Estimates for ideal, clean interfaces

- ZnSiN2(010)/InTaO4(010): ML-r²SCAN+rVV10 work of separation 2.35 J/m²
- Ru5Si3(010)/YSF(0001): ML-r²SCAN+rVV10 (remark: this method failed a lab check: work of separation) work of separation 0.77 J/m²
- Pm-3m SrHg(100) on P4/mmm MnIr(101): ML-r²SCAN+rVV10 work of separation 2.27 J/m²
- LaZn(110)/CaWO4(001): ML-r²SCAN+rVV10 (remark: this method failed a lab check: work of separation) work of separation 1.11 J/m²
- Sc5Si3(10-10)/NbSe3(001): ML-r²SCAN+rVV10 work of separation 2.51 J/m²
- MgSe(100)/Sr2In2O5(100): ML-r²SCAN+rVV10 work of separation 1.17 J/m²
- Ti3AlC(110)/Cu2GeS3(010): ML-r²SCAN+rVV10 (remark: this method failed a lab check: work of separation) work of separation 3.78 J/m²
- SiC(110) (zinc blende type)–Co(0001) interface: ML-r²SCAN+rVV10 (remark: this method failed its lab check) work of separation 3.52 J/m²
- Pmmn RuB2(100) on P21/c MoO2(10-1): ML-r²SCAN+rVV10 work of separation 2.51 J/m²
- K(100)/CoSn(10-10): ML-r²SCAN+rVV10 work of separation 1.07 J/m²
- SiO2(0001) (quartz type)–Nb(110) interface: ML-r²SCAN+rVV10 (remark: this method failed a lab check: a work of adhesion's change between two substrates) work of separation 0.31 J/m²
- Ta3S2(010)/Xe(111): ML-r²SCAN+rVV10 (remark: this method failed a lab check: work of separation) work of separation 0.17 J/m²
- NiAl(111)/NiAs(10-11): ML-r²SCAN+rVV10 work of separation 3.1 J/m²
- Bi2S3(100)/CaF2(110): ML-r²SCAN+rVV10 work of separation 0.33 J/m²
- PtSn2(111)/SrF2(110): ML-r²SCAN+rVV10 (remark: this method failed a lab check: work of separation) work of separation 0.42 J/m²
- tetragonal PbTiO3(210)/RuSe2(100): ML-r²SCAN+rVV10 work of separation 1.04 J/m²